# Predictions of a model fitted to DFT for real and hypothetical materials (not simulated directly)

Compound; Space group; System; Functional; Surface energy [J/m2]
Cu7CoGe; Cm; (22-1) surface; ML-DFT-r2SCAN; 1.45
UVCN; Cm; (110) surface; ML-r2SCAN+rVV10; 2.45